Estimated by a model fitted to DFT

crystal	theory	remark	interfacial work of separation [J m⁻²]
cubic LaZn (111) on a tetragonal CoPt (001) substrate	estimated r2SCAN+rVV10	-	3.57
cubic ScPt3 (100) on a cubic strontium zirconate (110) substrate	estimated r2SCAN+rVV10	this method failed a lab check: work of separation	1.87
Cmcm ScGe2(010) on Fdd2 Sr3P4(100)	estimated r2SCAN+rVV10	this method failed a lab check: work of separation	1.37
orthorhombic Ir2Si (100) on a cubic copper tantalum sulfide (100) substrate	estimated r2SCAN+rVV10	this method failed a lab check: work of separation	2.08
orthorhombic molybdenum trioxide (100) on a rock-salt sodium hydride (100) substrate	estimated r2SCAN+rVV10	-	0.61
tetragonal magnesium fluoride (100) on a silicon carbide (110) [F-43m] substrate	estimated r2SCAN+rVV10	-	0.98
P63mc Ru7B3(11-20) on I4/mmm HfH2(112)	estimated r2SCAN+rVV10	-	4.56
cubic barium magnesium tungstate (111) on a trigonal magnesium iodide (0001) substrate	estimated r2SCAN+rVV10	-	0.36